| Crystal | Space group | Case | Theory | Remark | Result |
|---|---|---|---|---|---|
| Ti7TaN8 | Fm-3m | - | ML-PBEsol + spin-orbit coupling | - | bulk resistivity at room temperature 18.6 μΩ-cm |
| NbZn2 | Fd-3m | (311) surface | ML-RPBE | - | DFT-RPBE adsorption energy E_ads of S -2.61 eV |
| Pd5CrNi4 | P4/mmm | - | ML-DFT-r2SCAN | - | estimated VBM–CBM gap 0.00 eV |
| SrIn2O4 | Fddd | In_O | ML-r²SCAN+rVV10 with HSE06 band edges | further charges may be stable | (0/+) charge transition level above the VBM 2.91 eV |
| a-Zr0.58Sr0.25Ta0.17O1.835 | - | - | ML-r²SCAN with HSE06's shift | a learned potential made the glass; this method failed a lab check | estimated Tauc bandgap Eg 5.14 eV |
| Si/SiGe (Ge content 78.125%), (001) orientation, at the in-plane lattice constant of Si0.875Ge0.125 | - | - | ML-HSE06 + spin-orbit coupling | this method failed a lab check | conduction band offset ΔEc (positive if lower in Si) 0.36 eV |
| ScTaO4 | Cm | - | ML-DFT-r2SCAN | without LO-TO splitting | ω_max(Γ) 833 cm⁻¹ |
| ZrRh3/ZnTe(001) stack | - | - | ML-r²SCAN with HSE06 band edges | this method failed a lab check | barrier height ΦBn 1.23 eV |